Surrogate-model predictions

formula & space group & system & functional & migration barrier [eV] \\
\hline
bixbyite scandium oxide & Ia-3, no. 206 & vacancy-mediated Ta diffusion on the Sc sublattice, -1 charge state & estimated DFT-r2SCAN & 3.13 \\
cuprite cuprous oxide & Pn-3m, no. 224 & migration of the Si interstitial, +2 charge state & ML-DFT-r2SCAN & 0.91 \\
AlAs & F-43m & N migration by the interstitial mechanism, zinc-blende, charge -3 & ML-predicted DFT-HSE06 & 1.58 \\
C & Fd-3m & Si migration by the interstitial mechanism, diamond-cubic, charge -1 & ML-DFT-r2SCAN & 3.98 \\
gallium arsenide (GaAs) & - & migration of the O interstitial, -2 charge state & estimated DFT-r2SCAN & 1.76 \\
bixbyite yttrium oxide & Ia-3, no. 206 & migration of the Ar interstitial, neutral & ML-DFT-r2SCAN & 1.71 \\
monoclinic hafnium oxide & P2$_1$/c, no. 14 & migration of the N interstitial, +3 charge state & surrogate DFT-HSE06 & 1.97 \\
MoS2 & P63/mmc & H migration by the interstitial mechanism, bulk 2H, charge +1 & surrogate DFT-r2SCAN & 0.37 \\
rhombohedral yttrium oxyfluoride & R-3m, no. 166 & migration of the Ar interstitial, neutral & ML-DFT-r2SCAN & 1.38 \\
tetragonal zirconia & P4$_2$/nmc, no. 137 & vacancy-mediated Hf diffusion on the Zr sublattice, -4 charge state & ML-DFT-r2SCAN & 3.26 \\
ZnS & F-43m & As migration by the interstitial mechanism, zinc-blende, charge +1 & surrogate DFT-r2SCAN & 0.72 \\
Ni & Fm-3m & C migration by the vacancy mechanism, fcc, on Ni's site, paired with a vacancy of Ni & surrogate DFT-r2SCAN & 1.27 \\
rock-salt tantalum carbide & Fm-3m, no. 225 & vacancy-mediated Sb diffusion on the Ta sublattice & estimated DFT-r2SCAN & 4.87 \\
corundum alumina & R-3c, no. 167 & migration of the Br interstitial, +3 charge state & ML-estimated DFT-HSE06 & 2.7 \\
3C-silicon carbide & F-43m, no. 216 & migration of the vanadium interstitial, +4 charge state & surrogate DFT-r2SCAN & 3.19 \\
SiGe & F-43m & Ni migration by the interstitial mechanism, ordered zinc-blende, charge +1 & ML-predicted DFT-r2SCAN & 0.31 \\
orthorhombic yttrium fluoride & Pnma, no. 62 & migration of the Cr interstitial, +2 charge state & ML-DFT-r2SCAN & 1.55 \\
ZnSe & F-43m & Ta migration by the interstitial mechanism, zinc-blende, charge +5 & ML-predicted DFT-r2SCAN & 1.79 \\
silicon (Si) & - & migration of the Zr interstitial, neutral & estimated DFT-r2SCAN & 2.22 \\
zinc telluride (ZnTe) & - & vacancy-mediated Hf diffusion on the Zn sublattice, -2 charge state & ML-predicted DFT-HSE06 & 1.64 \\
α-quartz germanium dioxide & P3$_1$21, no. 152 & migration of the As interstitial, +5 charge state & ML-DFT-r2SCAN & 1.47 \\
zircon-type hafnium silicate & I4$_1$/amd, no. 141 & migration of the Cu interstitial, neutral & ML-DFT-r2SCAN & 0.16 \\
indium phosphide (InP) & - & vacancy-mediated Cl diffusion on the P sublattice, +1 charge state & ML-estimated DFT-HSE06 & 2.29 \\
niobium (Nb) & - & vacancy-mediated Sr diffusion on the Nb sublattice & surrogate DFT-r2SCAN & 1.29 \\
gallium phosphide (GaP) & - & migration of the As interstitial, -1 charge state & ML-predicted DFT-r2SCAN & 0.82 \\
ZrSiO4 & I41/amd & Br migration by the interstitial mechanism, zircon-type, charge -1 & ML-DFT-r2SCAN & 0.15 \\
BeO & P63mc & Cr migration by the interstitial mechanism, wurtzite, charge +2 & estimated DFT-HSE06 & 1.65 \\
GaSb & F-43m & Ge migration by the interstitial mechanism, zinc-blende, charge +2 & estimated DFT-HSE06 & 1.15 \\
Si2N2O & Cmc21 & C migration by the interstitial mechanism, orthorhombic, charge +2 & surrogate DFT-HSE06 & 1.4 \\
Y3Al5O12 & Ia-3d & Be migration by the interstitial mechanism, garnet, charge +2 & ML-DFT-HSE06 & 0.85 \\
cadmium telluride (CdTe) & - & migration of the Co interstitial, neutral & ML-DFT-r2SCAN & 0.36 \\
zinc-blende boron nitride & F-43m, no. 216 & migration of the Co interstitial, neutral & surrogate DFT-HSE06 & 0.71 \\